A fitted model's guesses for real and hypothetical materials (not calculations).

[ML-r²SCAN] SiO₂/HfO₂ (amorphous, dipole layer: Ti oxide) (remark: a learned potential made the glass; this method failed a lab check; the HfO2 is largely crystalline): Vth change = -0.09 V
[ML-r²SCAN] stack with a mixed oxide of aluminum (50%) and zirconium (50%) between amorphous SiO₂ and amorphous HfO₂ at a coverage of 10.9×10¹⁴ cations/cm² (remark: a learned potential made the glass; this method failed a lab check; the HfO2 is largely crystalline): Vth change = 0.04 V
[ML-r²SCAN] a-SiO₂/a-HfO₂ heterostructure with a ternary oxide interlayer of 75 cation% Gd and 25 cation% Tb (remark: a learned potential made the glass; this method failed a lab check; the HfO2 is largely crystalline): Vth change = -0.44 V
[ML-r²SCAN] amorphous SiO2/HfO2 with an oxide layer of 75% La and 25% Mo (remark: a learned potential made the glass; this method failed a lab check; the HfO2 is largely crystalline): Vth change = -0.52 V